Values estimated by a neural network for possibly hypothetical materials

P15Tb16W (space group Im-3m, no. 229)
functional: ML-DFT-r2SCAN
remark: 4f levels left out
estimated Eg: 0.0 eV

Ca2Hf2In8Ru3Zr (space group Pmmn, no. 59)
functional: ML-DFT-r2SCAN
estimated Eg: 0.0 eV